Estimates, from a fitted model

Columns: ML-estimated electron affinity EA [eV]; ML-estimated highest phonon frequency [meV]; ML-estimated modulus of compression [GPa]
CH6NPdCl3: 3.9 371 13.7
Ba3AgBiS5: 2.7 35.7 46.0
CdNbRb8Sb5: 1.8 29.8 16.3
Sn0.8Ge0.2Se2: 4.9 35.5 22.0
Zn1.47Sn0.53N2: 4.3 86.1 146
Cs3Ge4I4Br9: 3.1 30.2 10.2
CsC: 0.75 210 14.7
Pt0.97S0.03O2: 6.7 97.3 215